These calculated values have been blurred a little, so none is exact

{"compound": "monoclinic HfO2", "system": "single O interstitial and substitutional Si on the Hf site on neighbouring sites", "method": "approximate HSE06", "ε(0/-2) measured down from the conduction band edge [eV]": 3.4}
{"compound": "HfZrO4", "space_group": "Pc", "system": "La at a site normally held by Hf adjacent to Si on the Hf sublattice, an ordered alloy", "method": "approximate HSE06", "remark": "the host may rearrange around La_Hf–Si_Hf(+1)", "distance of the +1/0 level below the conduction band [eV]": 4.77}
{"compound": "monoclinic ZrO2", "space_group": "P21/c", "system": "Ga on Zr's site next to Ti on Zr's site", "method": "approximate HSE06", "transition level below conduction band (-1/-2) [eV]": 1.03}